{"compound": "Si₁₃H₉Cu₂Br₃O₄", "space_group": "No. 7", "method": "ML-r2SCAN with spin–orbit coupling", "r2SCAN gap with SOC [eV]": 2.05}
{"compound": "calcium amide (Ca(NH₂)₂)", "space_group": "No. 14", "method": "ML-r2SCAN with spin–orbit coupling", "r2SCAN gap with SOC [eV]": 3.21}